Formula & Space group & Case & Theory & Remark & Result \\
\hline
glassy Se-Sb-Ge-Si (20 at.% Sb, 14 at.% Ge and 4 at.% Si, balance Se) & - & - & an ML model of a learned potential & - & density 4.48 g/cm³ \\
Tl3AtCl2 & Imm2, no. 44 & - & ML-r2SCAN & - & estimated band gap 2.23 eV \\
Mo & Im-3m & dilute Sc solute & ML-r2SCAN & - & heat of solution from its element -0.13 eV \\
Ta3LaPb2O11 & Immm, no. 71 & - & ML-r2SCAN & - & mean electron mass 0.75 m_e \\
cubic VN(100)/hexagonal GaS(0001) & - & - & ML-r2SCAN+rVV10 & this method failed a lab check & work of separation 0.46 J/m² \\
hexagonal MnTe(10-10)/tetragonal CuInS2(110) heterojunction, coincidence cell 2 & - & - & ML-r2SCAN+rVV10 with HSE06 band edges & - & valence offset (film less substrate) 0.44 eV \\
RuFeCr5V2Nb5 & Amm2, no. 38 & - & ML-r2SCAN & - & plasma frequency 2.85 eV \\
TaHfEuS6 & Pna2_1, no. 33 & - & ML-HSE06 & - & estimated band gap 0.74 eV \\
amorphous Si84Ti16 oxynitride with 19% N & - & - & ML-r2SCAN & a learned potential made the glass & static dielectric constant 6.04 \\
Bi2Te3 & C2/m, no. 12 & Bi vacancy, in the growth that favours it most & ML-r2SCAN+rVV10 with HSE06 band edges & further charges may be stable & formation energy with Fermi level in mid gap 0.91 eV \\
Cu3P6H8O12F4 & Pm, no. 6 & (20-1) face, from the bulk band edges & ML-HSE06 & - & ionization energy 8.03 eV \\
BeMgSe2 & I-42d, no. 122 & substitutional Ga impurity at the Be site, in the growth that favours it most & ML-r2SCAN with HSE06 band edges & further charges may be stable & formation energy with Fermi level in mid gap 0.20 eV \\